| Formula | Symmetry | System | Functional | Remark | Defect formation energy of the +1 charge state for E_F at the valence band edge [eV] |
|---|---|---|---|---|---|
| CoGeTe | #61 | F-on-Te substitution (F_Te), at the allowed chemical potentials that minimize its formation energy | ML-r²SCAN with HSE06 band edges | further charges may be stable | 1.98 |